Within ML-r2SCAN+rVV10 with HSE06 band edges, hexagonal V₂AlC(0001) deposited on tetragonal MnF₂(100) (remark: this method failed a lab check) is found to have an n-type SBH of 2.31 eV.
LiInN2 (I41/a) was studied in ML-r²SCAN, where its predicted energy band gap equals 1.09 eV.